Estimates, from a fitted model

For each compound: ML-estimated ΔH_f [eV/atom]; ML-estimated volume per atom [Å³]; ML-estimated Debye θ [K]
Cr2As2Se2O13 is -1.4 12.3 438
LaAg4 (Cmcm) is -0.19 21 184
FeI3 is -0.30 36 120
Sr3(ScO3)2 is -3.5 14.9 437
YCo22 (Fd-3m) is -0.04 12.0 435
IRb4NO4 is -1.3 24 159
SmOF is -4.2 14.2 395
PdFeTi2 is -0.41 14.6 350
CdK4Br6 is -1.8 33 151
Y5P3 is -1.4 24 332
SnCs3F7 is -3.0 21 186
Cu3Hf is -0.17 14.1 287
Ni0.93Y0.07S is -0.61 14.7 391
ErAlO3 is -3.8 10.1 598
Te2SeO7 is -1.0 14.9 245
ReTe2 is -0.13 25 173